{"formula": "copper zinc tantalum oxide CuZnTa2O7", "sg": "P21/c, No. 14", "xc": "ML-r²SCAN", "effective hole mass [m0]": 10.6}
{"formula": "CsSmP4O12", "sg": "P21, No. 4", "xc": "ML-r²SCAN", "effective hole mass [m0]": 17.9}
{"formula": "BaAgAsS4", "sg": "I-4, No. 82", "xc": "ML-r2SCAN+rVV10", "effective hole mass [m0]": 1.50}
{"formula": "zinc-blende aluminum antimonide", "xc": "ML-HSE06 with spin-orbit coupling where it matters, averaged at 300 K, over all directions", "average hole effective mass (HSE06) [m0]": 0.39}
{"formula": "Cs2Rb2B4Te7S7", "sg": "C2/c, No. 15", "xc": "ML-r2SCAN+rVV10, without spin-orbit coupling, averaged at 300 K, over all directions", "average hole effective mass [m0]": 3.05}
{"formula": "Rb-Ca-Zn-Bi compound Rb2Ca2ZnBi2", "sg": "R-3m, No. 166", "xc": "ML-r2SCAN+rVV10", "effective hole mass [m0]": 2.90}
{"formula": "(RuIr3OIr)2TiF6·2H2O", "sg": "P21/c, No. 14", "xc": "ML-r2SCAN+U+rVV10", "effective hole mass [m0]": 1.34}
{"formula": "Na3ErBr6", "sg": "P21/c", "xc": "ML-r2SCAN+rVV10", "effective hole mass [m0]": 3.3}
{"formula": "ScCrO2Cl2", "sg": "Pmm2", "xc": "ML-r2SCAN+U", "effective hole mass [m0]": 1.88}
{"formula": "C18H12TlN6Sc4", "sg": "P-1", "xc": "ML-r2SCAN+rVV10", "effective hole mass [m0]": 5.9}
{"formula": "NaSrAsS4", "sg": "P1, No. 1", "xc": "ML-r2SCAN+rVV10", "effective hole mass [m0]": 1.43}
{"formula": "C9H14N4NiS4", "sg": "Pm", "xc": "ML-r2SCAN+rVV10", "effective hole mass [m0]": 5.0}
{"formula": "cesium thallium francium oxide Cs2TlFr3O12", "sg": "C2/m, No. 12", "xc": "ML-r²SCAN", "effective hole mass [m0]": 10.4}
{"formula": "ScIn2GaTe2Se8", "sg": "P321, No. 150", "xc": "ML-HSE06 with spin-orbit coupling where it matters, averaged at 300 K, over all directions", "average hole effective mass (HSE06) [m0]": 1.12}
{"formula": "Lu3Sb5O12", "sg": "I-43m, No. 217", "xc": "ML-r2SCAN, averaged at 300 K, over all directions", "average hole effective mass [m0]": 6.6}
{"formula": "Li6CaNi3PNO11", "sg": "Pmn21, No. 31", "xc": "ML-r2SCAN+U+rVV10", "effective hole mass [m0]": 6.0}